Rough figures, taken from calculations and perturbed at random.

Evaluating the lowest calculated energy vs. the NN pair (charge +2, separation 4.2 Å) for F on O's site next to Hf on Al's site in θ-Al2O3 (C2/m) with approximate r2SCAN meta-GGA gives about -0.64 eV.
With approximate r2SCAN meta-GGA, the lowest calculated energy vs. the NN pair (charge +2, separation 4.77 Å) for a titanium atom occupying a hafnium lattice site next to a vacant oxygen site in monoclinic HfO2 (P21/c) is about 0.36 eV.
Density functional theory with approximate r2SCAN meta-GGA puts the lowest calculated energy vs. the NN pair (charge +1, separation 4.37 Å) for a scandium atom occupying an aluminum lattice site next to a titanium atom occupying an aluminum lattice site in wurtzite AlN at 0.3 eV.
At the approximate r2SCAN meta-GGA level, the lowest calculated energy vs. the NN pair (charge -3, separation 4.77 Å) for a fluorine atom occupying an oxygen lattice site next to a vacant hafnium site in ordered Hf0.5Zr0.5O2 (Pc, alloy in an ordered configuration) (remark: F_O–v_Hf can rearrange into a lower defect) is about 0.95 eV.
For an arsenic atom occupying a nitrogen lattice site next to a vacant gallium site in wurtzite GaN (remark: As_N–v_Ga can rearrange into a lower defect), the lowest calculated energy vs. the NN pair (charge -3, separation 4.54 Å) at the approximate r2SCAN meta-GGA level of theory is 1.96 eV.
Within approximate r2SCAN meta-GGA, the lowest calculated energy vs. the NN pair (charge +2, separation 5.37 Å) for a hafnium atom occupying an aluminum lattice site next to a silicon atom occupying an aluminum lattice site in rhombohedral AlLaO3 (R-3c) comes to 0.21 eV.
Method: approximate r2SCAN meta-GGA; property: lowest calculated energy vs. the NN pair (charge -2, separation 4.44 Å); structure: C on S's site next to O on S's site in 2H-WS2 (P63/mmc); value: -0.12 eV.
System: an indium substitutional next to a selenium substitutional in c-Si; functional: approximate r2SCAN meta-GGA; lowest calculated energy vs. the NN pair (charge +1, separation 3.85 Å): 1.1 eV.
The approximate r2SCAN meta-GGA data give the lowest calculated energy vs. the NN pair (charge -2, separation 3.81 Å) for a nitrogen atom occupying an oxygen lattice site next to a nitrogen atom occupying an oxygen lattice site in tetragonal SnO as about -0.2 eV.
[approximate r2SCAN meta-GGA] The lowest calculated energy vs. the NN pair (charge -2, separation 4.18 Å) for N on O's site next to Sc on Hf's site in HfO2 (Pca21) is -0.19 eV.
